Estimates for ideal, clean interfaces

| Formula | Functional | Remark | Interface separation energy [J m-2] |
|---|---|---|---|
| α-Co₂Si(101) covered by orthorhombic divanadium carbide (010) | surrogate r2SCAN+rVV10 | - | 5.1 |
| P42/mnm TiO2(100) on Cmc21 Mg2PN3(100) | surrogate r2SCAN+rVV10 | - | 0.8 |
| tetragonal zirconium dihydride (101) covered by tetragonal niobium phosphide (101) | surrogate r2SCAN+rVV10 | - | 2.6 |
| Im-3m Li(100) on P4/nbm BaAl2Te4(100) | surrogate r2SCAN+rVV10 | this method failed a lab check: work of separation | 0.6 |
| cubic LaRh₂(111) covered by cubic Laves phase LuIr₂(111) | surrogate r2SCAN+rVV10 | - | 4.1 |
| hexagonal molybdenum phosphide (10-10) covered by face-centered cubic platinum(111) | surrogate r2SCAN+rVV10 | - | 4.1 |
| hexagonal hafnium(10-10) covered by orthorhombic platinum monogermanide (001) | surrogate r2SCAN+rVV10 | - | 3.9 |
| trigonal hafnium ditelluride (0001) covered by orthorhombic Pt₂Ge₃(201) | surrogate r2SCAN+rVV10 | - | 0.6 |
| trigonal samarium oxysulfide (01-11) covered by cubic Laves phase LuIr₂(100) | surrogate r2SCAN+rVV10 | this method failed a lab check: work of separation | 1.6 |
| cubic zirconia(111) covered by NaCl-type neodymium monotelluride (100) | surrogate r2SCAN+rVV10 | this method failed a lab check: work of separation | 0.8 |
| P-43m Cu3TaSe4(110) on I-42d CuGaSe2(110) | surrogate r2SCAN+rVV10 | - | 0.6 |
| P4/mbm Nb3Si2(110) on Pnma Co2Si(001) | surrogate r2SCAN+rVV10 | - | 4.9 |
| 4H-CdBr₂(0001) [4H polytype] covered by hexagonal YGa₂(0001) | surrogate r2SCAN+rVV10 | this method failed a lab check: work of separation | 1.5 |
| orthorhombic Sr₂SnS₄(010) covered by titanium dioxide (101) [I4₁/amd] | surrogate r2SCAN+rVV10 | - | 0.7 |
| cubic germanium(100) covered by monoclinic zirconium tritelluride (001) | surrogate r2SCAN+rVV10 | this method failed a lab check: work of separation | 0.7 |
| P63/mcm Y5Si3(10-10) on P42/mnm MnO2(110) | surrogate r2SCAN+rVV10 | this method failed a lab check: work of separation | 3.8 |